* Pm-3m SrTiO3(100) on Fm-3m Co2MnAl(100): ML-r2SCAN+rVV10 minimum distance across the interface d_min 1.88 Å